## GaAs/amorphous Zr₀.₈Dy₀.₂O₁.₉ interface
ML-r2SCAN with hybrid band edges results
remark: a learned potential made the glass; this method failed a lab check; 4f levels left out
conduction band offset (barrier for electrons): 1.63 eV

## amorphous Fe₅₈Co₃₅Si₇ alloy
ML-r2SCAN results
remark: a learned potential made the glass
ΔEf: 0.01 eV per atom

## a-SiO₂-ZnO (molar ratio 97:3)
ML-r2SCAN results
remark: a learned potential made the glass
static k value: 3.89

## bilayer CaSb2F12
ML-r2SCAN+rVV10 results
remark: this method failed a lab check
reversible work of separation per unit interface area: 0.252 J/m²

## GaInBeSiAs₄ (I4̄, no. 82)
ML-HSE06 results
estimated Eg: 1.66 eV

## vanadium nitride (V₈N) (P4₂/mnm, no. 136), (211) face
an ML model of the study of adsorption in HSE06 (starting from r2SCAN's structures) results
N adsorption energy (HSE06): -3.12 eV

## InNO3 (R-3)
ML-vdW-DF-cx results
E_f: -0.81 eV per atom

## Y₂Ge₂O₇ (yttrium pyrogermanate) (C2/m, no. 12), Y-on-Ge antisite (YGe)
ML-HSE06 results
remark: further charges may be stable
acceptor ionization energy (0/-1): 1.39 eV

## Rh(111) on B-ended AlB2(10−14) (aluminium diboride structure)
ML-r2SCAN+rVV10 results
remark: this method failed a lab check
interfacial cleavage energy: 4.24 J/m²

## Y-Ga-Hg compound Y₃Ga₈Hg (R3m, no. 160), (011̄2) face
ML-RPBE results
OH adsorption energy using the revised PBE functional of Hammer, Hansen and Nørskov: -1.25 eV

## tin bismuth telluride (SnBiTe₃) (P2₁/m, no. 11)
ML-r2SCAN+rVV10 results
free-carrier plasma frequency: 2.24 eV

## Ag₂MnSc₂O₆ (R3̄, no. 148)
ML-r2SCAN+U results
electron effective mass: 2.74 mₑ

## PdSn₃/ZnO (0001̄)
ML-r2SCAN results
γ_int: 0.88 J/m²

## Hf12PN15 (R3), temperature: 300
ML-r2SCAN results
average lattice thermal conductivity κL at 300 K without isotope scattering (Boltzmann transport equation, r2SCAN): 6.1 W/(m·K)

## Pnma Ca2SiO4(100) on F-43m AlSb(110)
ML-r2SCAN+rVV10 with HSE06 band edges results
valence band offset Ev(Ca₂SiO₄) − Ev(AlSb): -2.74 eV

## GaN/amorphous Si₀.₈Ta₀.₂O₁.₅₃N₀.₃₈ interface
ML-r2SCAN with hybrid band edges results
remark: a learned potential made the glass; this method failed a lab check
conduction band offset (barrier for electrons): 2.41 eV

## ZnTiO₃ (0001) (R3̄)/Si (110) (Fd3̄m)
ML-r2SCAN+rVV10 with HSE06 band edges results
valence band offset Ev(ZnTiO₃) − Ev(Si): -3.06 eV

## KAcB₄H₁₆ (C222₁, no. 20)
ML-r2SCAN results
optical dielectric constant: 2.40

## SrAl₄O₇ (100) (C2/c) on top of AlGaAs₂ (001) (P4̄m2) [zincblende (100)]
ML-r2SCAN+rVV10 results
remark: this method failed a lab check
work of separation (WoS): 0.92 J/m²

## Hf (0001)/InSe monolayer contact
ML-r2SCAN+rVV10 with HSE06 band edges results
remark: this method failed a lab check
Schottky barrier Φn: 0.98 eV

## Ag-Zn-Sn compound Ag₆ZnSn (Amm2, no. 38)
ML-r2SCAN results
intrinsic resistivity at 300 K: 8.9 uOhm cm

## barium radium sodium arsenide (Ba₃Ra₂Na₅As₅) (P6̄2m, no. 189)
ML-HSE06 results
estimated Eg: 1.31 eV

## tungsten magnesium germanide (WMgGe) (Pnma, no. 62), (001) face
an ML model of the study of adsorption in HSE06+D4 (starting from r2SCAN's structures) results
ΔE_O* (HSE06+D4): -1.46 eV

## AlPS₄ (aluminum thiophosphate) (P4̄2c, no. 112), Zn-on-S substitution (ZnS)
ML-HSE06 results
remark: further charges may be stable
(+1/0) charge transition level above the VBM: 1.46 eV